Estimates, from a fitted model

# ML-estimated bandgap [electron-volts]
K2TiTe3O10 = 3.2
MnH2S2 = 3.3
NaB3P2O10 = 7.9
Sr0.75Ca0.25TiO3 = 3.3
LuYbO3 = 4.4
RuFe(BiO3)2 = 1.4
AgNdO2 = 3.4
NaP2F12 = 10.6
DySbPd = 0.20
SiAg2SO6 = 4.0
SiNiAg2O4 = 2.5
AlAs5In4 = 0.8
NaAsPbSe4 = 1.5
AuF2 (gold difluoride) = 2.2
RbPrS1.99Se0.01 = 3.5
C2/m Sb0.95Fe0.05S2 = 1.4
tetragonal Rb2TiAu2S4 (P42/mcm) = 2.2
P-3m1 Na3Pr0.98La0.02Sb2 = 0.74
SrSi5.7Ge0.3N8 = 3.7
KEuBr3 = 3.0
Cd0.94Al0.06O = 2.7
TeCl2 (tellurium dichloride) = 2.3
Cs2SnI5.4Br0.6 = 1.2
CdBiIO2 = 2.6
cubic (NO4)2IrCl6 (Fm-3m) = 2.3
Cu(Bi19O29)2 = 2.6
Na6CoPd3Cl14 = 1.8
La3AgTe5 = 1.1
TiNiMo0.0196W0.0084O3 = 2.5
Ba3As2.6P0.4ClO10 = 5.0
NaSr2Cu3S5 = 0.80
K1.6Na0.4Zn3Se4 = 2.8